Approximate values: calculated results with some random noise added.

Using approximate r2SCAN, we find that the ideal work of separation with unrelaxed surfaces for In3Pt on amorphous SiO2 (remark: a learned potential made the glass) is 0.5 J m-2.
Within the approximate r2SCAN approximation, the ideal work of separation with unrelaxed surfaces for a film of crystalline V on HfSiO<sub>4</sub>, interfacial oxygen 7 nm⁻² (remark: a learned potential made the glass) takes the value 1.58 J m-2.
Based on approximate r2SCAN+rVV10, the work of separation without relaxation for the Zn(0001)–1L HfSe<sub>2</sub> interface is estimated at about 0.4 J m-2.
The work of separation without relaxation obtained with approximate r2SCAN+rVV10 for the Ir(110)–1L SnS interface (remark: the sheet didn't stay whole) is about 3.5 J m-2.
For a system consisting of a film of largely disordered Al<sub>3</sub>Mg on ZrO<sub>2</sub>, interfacial oxygen 7 nm⁻² (remark: a learned potential made the glass), the approximate r2SCAN ideal work of separation with unrelaxed surfaces is about 3.8 J m-2.
For a system consisting of the Y(0001)–1L MoS<sub>2</sub> interface, the approximate r2SCAN+rVV10 work of separation without relaxation is 1.68 J m-2.
Within the approximate r2SCAN+rVV10 approximation, the work of separation without relaxation for the Ru(10-11)–1L GeS interface (remark: the sheet didn't stay whole) takes the value 3.24 J m-2.
The approximate r2SCAN prediction for the ideal work of separation with unrelaxed surfaces of Ti3Mo on amorphous SiO2 (remark: a learned potential made the glass) is 2.91 J m-2.
At the approximate r2SCAN level, the ideal work of separation with unrelaxed surfaces for a film of crystalline Hf<sub>3</sub>TaN<sub>4</sub> on HfSiO<sub>4</sub>, interfacial oxygen 4.5 nm⁻² (remark: a learned potential made the glass) is about 3.72 J m-2.
The ideal work of separation with unrelaxed surfaces for a film of crystalline Ta<sub>3</sub>WC<sub>4</sub> on Al<sub>2</sub>O<sub>3</sub>, interfacial oxygen 4.5 nm⁻² (remark: a learned potential made the glass), according to approximate r2SCAN, is 3.53 J m-2.
Property: work of separation without relaxation; system: the Al(111)–1L GaTe interface; approximate r2SCAN+rVV10 value: about 0.72 J m-2.
